Estimates from a network trained on simulations for possibly hypothetical materials (not first-principles results):

We ran ML-DFT-r2SCAN on W4Ir5Zn (P4/mmm) and found that its states at Fermi level is 0.40 per eV per atom.